# Learned estimates of DFT results for real and hypothetical materials (not simulated directly)

## MgAgZnAl [F4̄3m]
ML-r²SCAN results
shear modulus: 22 GPa

## largely disordered Cd₃Mo electrode on a-Al₂O₃
ML-r²SCAN results
remark: a learned potential made the glass; this method failed a lab check
effective work function: 4.0 eV

## TiP₂O₇ [C2/c]
ML-r²SCAN results
hole mass: 5 m_e

## PbZrO₃/CaSnO₃ heterostructure on NaNbO₃(001)
an ML model of a dielectric-dependent hybrid + SOC results
remark: this method failed a lab check
hole barrier from the first layer into the second: 1.7 eV

## Mn₆V₂Ni₃F₂₆ [C222₁]
ML-r2SCAN+U results
shear modulus: 33 GPa

## Dy₂InGe₂ [P4/mbm]
ML-r²SCAN results
bulk modulus: 77 GPa

## Al3TaO7 [P-1], (01-1) surface
ML-r²SCAN results
ionization energy: 7.6 eV

## Ba2Pt6ZnAs [C2/m]
ML-r²SCAN results
estimated band gap: 0.0 eV

## Ni3Ge5Pt2 [Imma], (031) surface
ML-r²SCAN results
adsorption energy of CO by r2SCAN: -1.3 eV

## Be5Te4Se [I-4m2], temperature: 300
ML-r2SCAN+rVV10 results
mean lattice thermal conductivity with one isotope of each element at 300 K by the Boltzmann equation in r2SCAN: 62 W/(m K)

## ZnO/Al0.25Ga0.75N on GaN(0001)
ML-HSE06 + SOC results
remark: this method failed a lab check
hole barrier from the first layer into the second: 0.3 eV

## BaCuSi [P4/nmm]
ML-r²SCAN results
phonon-limited resistivity at 300 K: 43 μΩ cm

## InSb(110) on top of CuAlS₂(101)
ML-r2SCAN+rVV10 with HSE06 band edges results
valence offset (film less substrate): 1.2 eV

## amorphous Si₀.₄₁Y₀.₃₃La₀.₂₁Ti₀.₀₅O₁.₇₃
ML-HSE06 results
remark: a learned potential made the glass
estimated gap with tail states: 5.1 eV

## Pr₃WO₆Cl₃ [P6₃/m]
ML-r²SCAN results
remark: without LO-TO splitting
top optical phonon: 799 cm-1

## Hf(0001) on Sr-ended SrHfO₃(101)
ML-r2SCAN+rVV10 with HSE06 band edges results
electron barrier: 1.3 eV

## amorphous Ti₀.₃₁Zn₀.₂₆Si₀.₂₅Al₀.₁₈O₁.₆₅
ML-r2SCAN+rVV10 results
remark: a learned potential made the glass
density: 3.6 g/cm³

## Co4SnS8 [F-43m], at 300 K
ML-r²SCAN results
isotopically pure lattice thermal conductivity: 14 W/(m K)

## single-layer SnSe₂/Ru(112̄0)
ML-r2SCAN+rVV10 with HSE06 band edges results
remark: this method failed a lab check
electron barrier: 0.3 eV

## LiMgAlSe3 [Cm]
ML-HSE06 results
electronic permittivity: 4.4

## Rb2BiInS4 [Pmn21]
ML-r2SCAN+rVV10 results
remark: without LO-TO splitting
top optical phonon: 337 cm-1

## TlGaFe₂O₆ [Pna2₁]
ML-r²SCAN results
electronic permittivity by r2SCAN: 5.9

## single-layer TiS₃/Pt(111)
ML-r2SCAN+rVV10 results
unrelaxed work of separation: 1.6 J/m²

## single-layer HfSe₂/In(101)
ML-r2SCAN+rVV10 with HSE06 band edges results
remark: this method failed a lab check
electron barrier: 0.2 eV

## hcp Er, dilute Ag impurity
ML-r²SCAN results
heat of solution from its element: 0.0 eV

## Sc₄Ir₂Si [R3̄m], neutral iridium vacancy defect, at the Ir-rich extreme
ML-r²SCAN results
defect formation energy: 2.8 eV

## NbRu(101) on InN(101̄0), coincidence cell 3
ML-r2SCAN+rVV10 with HSE06 band edges results
remark: this method failed a lab check
electron barrier: -0.8 eV

## single-layer PtS₂/TiS₂
ML-r2SCAN+rVV10 with HSE06 band edges results
remark: this method failed a lab check
electron barrier: 1.6 eV

## Ge₄H₄Mn₃O₁₀P₂ [P1̄]
ML-r2SCAN+U+rVV10 results
hole mass: 9 m_e

## Ca₂CoSO₆ [P2₁/c], 300 K
ML-r2SCAN+U results
isotopically pure lattice thermal conductivity: 5 W/(m K)

## Rb2TeO3 [P-3]
ML-r²SCAN results
bulk modulus: 23 GPa

## La₆Ir₃Se(201) surface [P2₁/m]
ML-RPBE results
adsorption energy of OOH by RPBE: 1.6 eV